Compound, Method, Valence offset (film less substrate) [eV]
PbS (100)/ScBO3 (10-14) heterojunction, ML-r2SCAN+rVV10 with HSE06 band edges, 3.4
SrO2 (001)/TiS3 (101) heterojunction, ML-r2SCAN+rVV10 with HSE06 band edges, -0.7